Properties predicted by machine learning (not calculations)

With ML-r²SCAN, we obtain for amorphous Al48La34Ta12As6 oxide (remark: a learned potential made the glass) a per-atom formation energy of -3.3 eV atom⁻¹.
Calculations on amorphous Al–Ga–Ge–Se (11 at.% Al, 10 at.% Ga, 27 at.% Ge and 52 at.% Se) with ML-r2SCAN+D3 (remark: a learned potential made the glass) yield a per-atom formation energy of -0.4 eV atom⁻¹.